Machine-learning estimates, not calculations

Mo (110)/Hf₂Si (211) interface by surrogate r²SCAN+rVV10 => work of interfacial separation 4.9 J m⁻²
TaN (112̄0) (P6̄2m)/LaMg₂ (100) interface by surrogate r²SCAN+rVV10 => work of interfacial separation 2.84 J m⁻²
Cmcm CaAg(001) on Im-3m Li(110) by surrogate r²SCAN+rVV10 => work of interfacial separation 1.23 J m⁻²
ScSb (100)/CrB (111) interface by surrogate r²SCAN+rVV10 => work of interfacial separation 2.08 J m⁻²
ThRh₃ (111)/Ac (111) interface by surrogate r²SCAN+rVV10 => work of interfacial separation 3.13 J m⁻²
Rh (001)/TaC (110) interface by surrogate r²SCAN+rVV10 (remark: this method has passed no lab check, and failed one on pairs that react) => work of separation (WoS) 5.45 J m⁻²
NbRu (101)/PtSe₂ (0001) interface by surrogate r²SCAN+rVV10 => work of interfacial separation 2.03 J m⁻²
Fm-3m Au(100) on Fm-3m Mg2Ge(110) by surrogate r²SCAN+rVV10 (remark: this method failed a lab check: work of separation) => work of interfacial separation 2.18 J m⁻²
I4/m Nb4N5(001) on P41212 SiO2(001) by surrogate r²SCAN+rVV10 (remark: this method failed a lab check: work of separation) => work of interfacial separation 2.58 J m⁻²
R-3 Ba2BiSbO6(10-14) on R-3m KLuS2(10-14) by surrogate r²SCAN+rVV10 => work of interfacial separation 0.89 J m⁻²
MnPt (001)/CoSn₂ (101) interface by surrogate r²SCAN+rVV10 => work of interfacial separation 2.61 J m⁻²
In (001)/Ga₂Te₅ (101) interface by surrogate r²SCAN+rVV10 (remark: this method failed a lab check: work of separation) => work of interfacial separation 0.67 J m⁻²
Bi (0001)/K₃Sb (0001) interface by surrogate r²SCAN+rVV10 (remark: this method failed a lab check: work of separation) => work of interfacial separation 0.39 J m⁻²
PaIr₃ (111)/V₃Ge (100) interface by surrogate r²SCAN+rVV10 => work of interfacial separation 4.33 J m⁻²
Ta₃B₂ (110)/Re (101̄1) interface by surrogate r²SCAN+rVV10 => work of interfacial separation 6.84 J m⁻²
Pt(111) on LaAlO3(10−10) (rhombohedral perovskite structure) by surrogate r²SCAN+rVV10 (remark: this method failed a lab check: a work of adhesion's change between two substrates) => work of separation (WoS) 1.12 J m⁻²